Surrogate-model predictions

Within ML-HSE06 hybrid DFT, the complex formed by Br substituting for O and Zr substituting for Cu (BrO–ZrCu) in cuprite (Cu2O) (remark: shallow levels aren't counted) is found to have a (+2/0) charge transition level above the VBM of 0.54 eV.
The complex formed by Se substituting for N and Zr substituting for Si (SeN–ZrSi) in β-Si3N4 was studied in ML-HSE06 hybrid DFT (remark: shallow levels aren't counted), where its (-2/-3) charge transition level above the VBM equals 5.6 eV.
Mg on Ca's site next to interstitial vanadium (V, which isn't a vacancy) in CaF2 (space group Fm-3m) was studied in surrogate HSE06 hybrid DFT (remark: shallow levels aren't counted), where its (+2/+1) charge transition level above the VBM equals 5.3 eV.
Within surrogate HSE06 hybrid DFT, N on O's site next to a vacancy of Hf in monoclinic HfO2 (space group P21/c) (remark: shallow levels aren't counted) is found to have a (+1/-2) charge transition level above the VBM of 2.68 eV.
The complex formed by N substituting for O and Ta substituting for Sr (NO–TaSr) in antiferrodistortive SrTiO3 was studied in ML-HSE06 hybrid DFT (remark: shallow levels aren't counted), where its (+7/+6) charge transition level above the VBM equals 1.16 eV.
The complex formed by an As vacancy and Na in an interstitial position (V_As–Na_i) in zinc blende AlAs was studied in ML-estimated HSE06 hybrid DFT (remark: shallow levels aren't counted), where its (+2/0) charge transition level above the VBM equals 0.91 eV.
Ga on O's site next to interstitial Co in cubic Y2O3 (space group Ia-3) was studied in ML-HSE06 hybrid DFT (remark: shallow levels aren't counted), where its (+5/+4) charge transition level above the VBM equals 1.59 eV.
Within ML-HSE06 hybrid DFT, the complex formed by Ba substituting for Zr and N substituting for O (BaZr–NO) in ordered Hf0.5Zr0.5O2 (space group Pc) (alloy with ordered site occupancy) (remark: shallow levels aren't counted) is found to have a (+3/+1) charge transition level above the VBM of 1.71 eV.
Within ML-estimated HSE06 hybrid DFT, F on O's site next to interstitial K in α-quartz SiO2 (space group P3221) (remark: shallow levels aren't counted) is found to have a (+2/0) charge transition level above the VBM of 3.86 eV.
The complex formed by an Ag substitutional and F in an interstitial position (Ag_Ge–F_i) in alpha-Ge was studied in ML-HSE06 hybrid DFT (remark: shallow levels aren't counted), where its (0/-1) charge transition level above the VBM equals 0.28 eV.
Within surrogate HSE06 hybrid DFT, the complex formed by Br substituting for O and Hf substituting for Sn (BrO–HfSn) in rutile SnO2 (remark: shallow levels aren't counted) is found to have a (+4/+3) charge transition level above the VBM of 0.02 eV.
The complex formed by La substituting for Zr and Re substituting for Zr (LaZr–ReZr) in monoclinic ZrO2 was studied in estimated HSE06 hybrid DFT (remark: shallow levels aren't counted), where its (+1/0) charge transition level above the VBM equals 2.98 eV.
Within ML-estimated HSE06 hybrid DFT, the complex formed by In substituting for C and vanadium in an interstitial position in 4H-SiC (space group P63mc) (remark: shallow levels aren't counted) is found to have a (+3/+2) charge transition level above the VBM of 0.18 eV.
The complex formed by an As substitutional and Fe in an interstitial position (As_Si–Fe_i) in diamond cubic Si was studied in ML-HSE06 hybrid DFT (remark: shallow levels aren't counted), where its (+2/+1) charge transition level above the VBM equals 0.29 eV.
Within ML-estimated HSE06 hybrid DFT, the complex formed by P substituting for Si and Sc substituting for Si (PSi–ScSi) in Si2N2O (space group Cmc21) (remark: shallow levels aren't counted) is found to have a (0/-2) charge transition level above the VBM of 5.29 eV.
The complex formed by Cd substituting for Ga and Cl in an interstitial position (Cd_Ga–Cl_i) in wurtzite GaN was studied in ML-predicted HSE06 hybrid DFT (remark: shallow levels aren't counted), where its (0/-1) charge transition level above the VBM equals 2.83 eV.
The complex formed by Ga substituting for N and K in an interstitial position (Ga_N–K_i) in BN (space group F-43m) was studied in estimated HSE06 hybrid DFT (remark: shallow levels aren't counted), where its (+2/+1) charge transition level above the VBM equals 1.12 eV.
The complex formed by Ti substituting for Si and K in an interstitial position (Ti_Si–K_i) in hafnon (HfSiO4) was studied in estimated HSE06 hybrid DFT (remark: shallow levels aren't counted), where its (+2/+1) charge transition level above the VBM equals 0.07 eV.
Within ML-predicted HSE06 hybrid DFT, the complex formed by P substituting for O and Cr in an interstitial position (P_O–Cr_i) in β-Ga2O3 (space group C2/m) (remark: shallow levels aren't counted) is found to have a (0/-1) charge transition level above the VBM of 4.11 eV.
The complex formed by C substituting for O and Ti substituting for Al (CO–TiAl) in theta-Al2O3 (space group C2/m) was studied in ML-HSE06 hybrid DFT (remark: shallow levels aren't counted), where its (+4/+3) charge transition level above the VBM equals 1.06 eV.
The complex formed by Mn substituting for Ga and C in an interstitial position (Mn_Ga–C_i) in zinc blende GaP was studied in ML-predicted HSE06 hybrid DFT (remark: shallow levels aren't counted), where its (+1/0) charge transition level above the VBM equals 0.3 eV.
The complex formed by Ca substituting for In and Mg substituting for In (CaIn–MgIn) in zinc blende InP was studied in ML-predicted HSE06 hybrid DFT (remark: shallow levels aren't counted), where its (0/-1) charge transition level above the VBM equals 0.05 eV.
The complex formed by Mn substituting for Al and Na in an interstitial position (Mn_Al–Na_i) in wurtzite AlN (space group P63mc) was studied in ML-predicted HSE06 hybrid DFT (remark: shallow levels aren't counted), where its (0/-1) charge transition level above the VBM equals 5.56 eV.
Within ML-predicted HSE06 hybrid DFT, the complex formed by Zr substituting for Ti and Co in an interstitial position (Zr_Ti–Co_i) in rutile (TiO2) (remark: shallow levels aren't counted) is found to have a (+3/+2) charge transition level above the VBM of 0.96 eV.